These notes report only estimates from a machine-learned model of what the named methods would give, not calculations or measurements. Some random noise has been added.

For the relaxed film-substrate work of separation for Ag(111) on Ni2B(112) with N at 8.5 atoms per nm² between them (remark: not checked against measurements), the ML-predicted r2SCAN value is about 1.0 J m⁻².
Going by ML-predicted r2SCAN, the work of separation after relaxation for a layer of W(110) on a substrate of Ta2C(01-11) with Ti at an areal density of 4.6 nm^-2 sandwiched between them (remark: not checked against measurements) should be 2.99 J m⁻².
The table lists the ML-predicted HSE06 trap binding energy (last interstitial only, all species neutral, positive if trapped) for the Ga3V complex in diamond cubic Si (Fd-3m) after capturing an extra Cl atom between lattice sites as 5.50 eV.
At the ML-predicted r2SCAN level, the segregation energy per dopant atom for an extra Al atom between lattice sites placed at the Ga (α-gallium)-on-Si(111) interface (remark: an idealized interface) is -2.5 eV.
The ML-predicted r²SCAN+rVV10 result for the relaxed interfacial work of separation of the Zn(0001)/β-gallia-type Ga2O3(100) interface with an amount of S equivalent to 3/4 ML (remark: this method failed a lab check: a work of adhesion's change between two substrates) is 0.28 J m⁻².
In the ML-predicted r2SCAN description of interstitial Zn sitting between the VGe2 film and the SiGe(110) surface (remark: an idealized interface), the solute segregation energy (energy with the dopant at its preferred interface site less that with it in the semiconductor) is about -2.0 eV.
